Approximate values from a learned model

When Bi2Se3(0001)/GdScO3(001) is calculated with ML-r2SCAN+rVV10, the dipole potential step across the interface is -0.04 eV. We ran ML-r2SCAN+rVV10 on Fm-3m NdSe(100) on P31c Ge3N4(10-10) and found that its dipole potential step across the interface is -1.59 eV. When P63mc MoN(10-10) on Pnma Cs2S(100) is calculated with ML-r2SCAN+rVV10, the dipole potential step across the interface is 2.64 eV. When Ti5Si3(10-10)/InPS4(100) is calculated with ML-r2SCAN+rVV10, the dipole potential step across the interface is -1.69 eV. When In2Si2O7(010)/RbDyO2(0001) is calculated with ML-r2SCAN+rVV10, the dipole potential step across the interface is 3.38 eV. When CoB(001)/BaSnO3(100) is calculated with ML-r2SCAN+rVV10, the dipole potential step across the interface is 0.80 eV. We ran ML-r2SCAN+rVV10 on Pb(110)/CaWO4(001) and found that its dipole potential step across the interface is 0.07 eV. When Ta3N5(001)/tetragonal PbTiO3(100) is calculated with ML-r2SCAN+rVV10, the dipole potential step across the interface is -0.07 eV.